Rough figures, taken from calculations and perturbed at random.

Approximate r2SCAN+rVV10 with HSE06 band edges predicts the conduction band offset ΔE_c (positive if lower in ZrS2) for the HfSe2/ZrS2 vdW heterojunction to be 0.14 eV.
Question: For a defect pair of H at an interstitial site and a native O interstitial in monoclinic ZrO2 (P21/c), what is the (−1/+1) defect level above the top of the valence band in approximate DFT-HSE06? Answer: 1.9 eV.
The Φ_Bn shift for silicon contacted by amorphous Pt0.50Si0.50 (sample 1) with Sb in place of Si at site 1 of plane 4 (4 neighboring Si atoms), according to approximate r2SCAN (Ansatz, on VASP's structure), is -1.08 eV.
When C on O's site next to F on O's site in α-Al2O3 (R-3c) (remark: C_O–F_O(+5) may not be converged; the host may rearrange around C_O–F_O(+5)) is treated with approximate DFT-HSE06, the metastable (+5/+6) defect level above the top of the valence band is 0.5 eV.
With exchange and correlation described by approximate HSE06 + SOC, the valence band offset ΔE_v (positive if lower in Zn0.0625Cd0.9375S) for the MgS0.4375Se0.5Te0.0625/ZnCdS (Zn fraction 0.0625) heterojunction on a (001) Zn0.0625Cd0.9375S substrate is -0.27 eV.
Within approximate DFT-r2SCAN, the ΔE_seg (AlAs bulk → interface) for Sn in place of Al or Ga at the interface of AlAs on GaAs(001) (1.56×10¹⁴ per cm²) comes to 0.0 eV.
Note on diffusion of B-site La via B vacancies in zinc-blende BN (F-43m, 3- charge state): 3D migration barrier with approximate DFT-HSE06 is 5.1 eV.
Method: approximate LDA (VASP); property: segregation energy per defect; structure: a Σ27(115) CSL boundary in cobalt with Si substituted for the tightly packed Co atom; value: about 0.3 eV.
The approximate r2SCAN+rVV10 result for the work of separation of I-42d CuInSe2(103) on P63/mmc LiNbO2(0001) is about 1.06 J/m^2.
The short answer is that the approximate HSE06 (VASP, on a learned potential's structure, coarse mesh) segregation energy per defect for a Σ13(134) grain boundary in Mo with O in hole 1 is -2.94 eV.
With the approximate r2SCAN+rVV10 with HSE06 band edges functional, the conduction band offset ΔE_c (positive if lower in HfSeS) for the Mo0.75W0.25Se2/HfSeS vdW heterojunction works out to about 1.19 eV.
